Surrogate-model predictions

- quartz-type GeO2, Mn_Ge-V_O complex: surrogate HSE06 (remark: shallow levels aren't counted) thermodynamic charge transition level (+3/+2) from the valence band 0.64 eV
- θ-Al2O3, La substituting for Al next to the O interstitial: ML-HSE06 (remark: shallow levels aren't counted) transition level above valence band (+2/+1) 0.39 eV
- β-Ga2O3, substitutional Sb on the Ga site paired with F occupying one O site at nearest-neighbour distance: estimated HSE06 binding energy (attraction positive) for F_O(+1) + Sb_Ga(+2) → F_O–Sb_Ga(+3) -1.06 eV
- TaC in #225, carbon-vacancy-assisted migration of carbon-site vanadium, rock-salt: ML-estimated r2SCAN meta-GGA migration barrier 4.27 eV
- WSe2 in P63/mmc, mobile interstitial Sn in charge state 0, bulk 2H: ML-estimated r2SCAN activation energy for migration 1.22 eV
- InGaZnO4 in P2/m, Al on Zn's site next to Mg on In's site, an ordered alloy: estimated HSE06 stabilization energy of the pair in Al_Zn(+1) + Mg_In(-1) → Al_Zn–Mg_In(0) 0.34 eV
- fluorite CaF2, N on the F sublattice with the V_F defect as its nearest neighbour: ML-predicted HSE06 (remark: shallow levels aren't counted) ε(+1/0) referenced to the valence band edge 3.12 eV
- rutile SnO2 in P42/mnm, Te-on-O substitution and Al on the Sn sublattice on neighbouring sites: ML-HSE06 reaction energy gain for Al_Sn(+1) + Te_O(+4) → Al_Sn–Te_O(+5) 4.05 eV
- monoclinic ZrO2, H_i interstitial beside a W atom occupying a Zr site: ML-estimated HSE06 (remark: shallow levels aren't counted) ε(+3/+2) above the valence band maximum 2.82 eV
- HfSiO4 in I41/amd, H_i defect as a nearest neighbour of an interstitial C atom: ML-predicted HSE06 binding energy for E_F pinned at the valence band's top -1.31 eV
- wurtzite AlN in P63mc, manganese on the aluminum site next to interstitial iron: surrogate HSE06 (remark: shallow levels aren't counted) position of the +3/+2 level above the VBM 0.08 eV
- Ti, Hf on the Ti site paired with a Ti vacancy, hcp: ML-estimated r2SCAN activation energy for migration 0.72 eV
- monoclinic HfO2, Li_Hf-Y_Hf pair: estimated HSE06 (remark: shallow levels aren't counted) transition level below conduction band (0/-1) 4.6 eV
- sinoite (Si2N2O), Be on Si's site next to Ta on Si's site: ML-estimated HSE06 stabilization energy of the pair in Be_Si(0) + Ta_Si(+1) → Be_Si–Ta_Si(+1) 0.77 eV
- wurtzite BeO, N substituting for O next to Nb at a Be site: estimated HSE06 defect-pair binding energy for N_O(-1) + Nb_Be(0) → N_O–Nb_Be(-1) 0.6 eV
- cubic In2O3, B occupying one In site adjacent to one Cl atom in place of a host O atom: ML-HSE06 fixed-charge binding energy (q = +2) 0.44 eV